Surrogate-model predictions

When the Al(Ga)-Ni(i) associate in GaN is calculated with estimated HSE06, the binding energy (energy cost of separating the pair) for Al(Ga)^× + Ni(i)^•• ⇌ (Al(Ga)-Ni(i))^•• is -0.02 eV.
When the N(O)-V(Hf) associate in baddeleyite-type HfO2 is calculated with surrogate HSE06 (remark: shallow levels aren't counted), the trap depth Ec − Et (4+/3+) is 5.42 eV.
We ran ML-HSE06 on the Se(N)-V(Al) associate in AlN and found that its binding energy (energy cost of separating the pair) for Se(N)^• + V(Al)^• + h⁺ ⇌ (Se(N)-V(Al))^••• is 3.78 eV.
When the Be(Al)-Mg(Al) associate in theta-Al2O3 is calculated with ML-estimated HSE06 (remark: shallow levels aren't counted), the trap level Et − Ev (1-/2-) is 1.74 eV.
We ran estimated HSE06 on the W(Ge)-Li(i) associate in rutile GeO2 (remark: shallow levels aren't counted) and found that its trap level Et − Ev (1+/0) is 3.71 eV.
We ran ML-predicted HSE06 on the O(Si)-Pt(Si) associate in 4H-SiC (space group P63mc) and found that its binding energy (energy cost of separating the pair) for O(Si)^× + Pt(Si)′′ ⇌ (O(Si)-Pt(Si))′′ is 1.05 eV.
When diffusion of interstitial Au in AlAs (q = -1) is calculated with estimated r2SCAN, the migration barrier is 0.72 eV.
We ran surrogate HSE06 on the Mo(In)-Li(i) associate in cubic In2O3 (remark: shallow levels aren't counted) and found that its trap level Et − Ev (4+/3+) is 1.29 eV.
We ran ML-predicted HSE06 on the Sn(Si)-Fe(i) associate in Si and found that its binding energy (energy cost of separating the pair) for EF at the VBM is 0.04 eV.
We ran ML-predicted HSE06 on the Cl(Te)-Li(i) associate in CdTe and found that its binding energy (energy cost of separating the pair) for neutral pair from neutral constituents is 0.04 eV.
We ran ML-estimated HSE06 on Sn on Ga's site next to interstitial Ni in β-Ga2O3 (space group C2/m) and found that its binding energy (energy cost of separating the pair) for Sn(Ga)^• + Ni(i)^× ⇌ (Sn(Ga)-Ni(i))^• is 0.08 eV.